A fitted model's guesses for real and hypothetical materials (not calculations).

Q: What does ML-DFT-r2SCAN give for F1 O3 V1 Zn1 in No. 11?
A: The hole mass is 3.3 m_e.

Task: estimate the ML model of a dielectric-dependent hybrid with spin–orbit coupling result for the PbSnO3/KTa0.25Nb0.75O3 interface, coherently strained to (001)-oriented LSAT (remark: this method failed a lab check).
Answer: hole barrier from the first layer into the second 0.70 eV

Q: What does ML-DFT-r2SCAN give for ZrNbIr in P4/nmm?
A: The shear modulus is 63 GPa.

Task: estimate the ML-DFT-r2SCAN result for As4 Ru6 Sc1 in No. 187.
Answer: plasma frequency 2.85 eV

Task: estimate the ML-DFT-r2SCAN result for Na/La site exchange in F1 La4 Na5 O16 Si4 in No. 82 (charge: 0).
Answer: energy to exchange two nearby atoms 1.13 eV

Q: What does ML-DFT-r2SCAN give for amorphous SiO2/HfO2 with an oxide layer of 75% Dy and 25% Mo (remark: a learned potential made the glass; this method failed a lab check; the HfO2 is largely crystalline)?
A: The threshold shift is -0.290 V.

Task: estimate the ML-r²SCAN+U result for Fe7 Ni2 O12 in No. 12.
Answer: shear modulus 73 GPa

Q: What does ML-DFT-r2SCAN give for a (11-21)-oriented surface of C2 Nb1 Sn3 Ta1 Th6 in No. 189?
A: The work function is 3.28 eV.

Q: What does ML-DFT-HSE06 give for the O_i defect in calcium orthotellurate in No. 206 (remark: further charges may be stable)?
A: The transition level above valence band (+1/0) is 1.03 eV.

Task: estimate the ML-r²SCAN and HSE06 result for Ca3Ir3RuPt2O18 in C2/m.
Answer: static dielectric constant 17.2

Q: What does an ML model of the study of adsorption in HSE06 (starting from r²SCAN's structures) give for the (100) surface of RhSiTe in P21/c?
A: The adsorption energy of H2O by HSE06 is -0.54 eV.

Q: What does ML-r²SCAN+rVV10 with HSE06 band edges give for the Ag_Ca defect in Ag1 Ca1 In1 Se3 in No. 8 (remark: further charges may be stable)?
A: The transition level above valence band (0/-1) is 0.25 eV.

Task: estimate the ML-DFT-r2SCAN result for Bi2 Sn1 Sr2 in No. 36.
Answer: plasma frequency 1.09 eV

Task: estimate the ML-DFT-r2SCAN result for a (113)-oriented surface of C2 Nd24 O35 in No. 2 (from the bulk band edges) (remark: 4f levels left out).
Answer: ionization potential 4.66 eV

Task: estimate the ML-r²SCAN+U result for aluminum titanate in No. 36.
Answer: hole mass 2.27 m_e

Q: What does ML-r²SCAN+rVV10 give for Im-3m Mo(110) on Fm-3m PbSe(100) (remark: this method failed a lab check)?
A: The work of separation is 2.23 J/m².

Task: estimate the ML-DFT-r2SCAN result for C8H16CuN2O5 in No. 59.
Answer: static dielectric constant 4.19

Q: What does ML-r²SCAN+U give for Ba2 Fe3 O8 Y1 in No. 123 (remark: without LO-TO splitting)?
A: The highest zone-center phonon frequency is 678 cm⁻¹.

Q: What does ML-r²SCAN+rVV10 give for a bilayer of FeI2 (remark: this method failed a lab check)?
A: The work of separation is 0.216 J/m².

Q: What does ML-DFT-PBEsol give for La4 Ni3 Sb8 in No. 111?
A: The resistivity at 300 K is 44.7 μΩ cm.

Q: What does ML-HSEsol give for Ba3 Hg4 Te8 Zn1 in No. 13?
A: The static dielectric constant is 19.1.

Task: estimate the ML-r²SCAN+rVV10 with HSE06 band edges result for Re(0001) bonded to HfO2(001) (tetragonal zirconia type).
Answer: electron barrier 2.01 eV

Task: estimate the ML-DFT-r2SCAN result for largely disordered AgAl on amorphous ZrO2 (remark: a learned potential made the glass; this method failed a lab check).
Answer: effective work function 3.62 eV

Q: What does ML-r²SCAN+rVV10 give for the Ni(110)/1L-ZrS3 contact?
A: The unrelaxed work of separation is 3.54 J/m².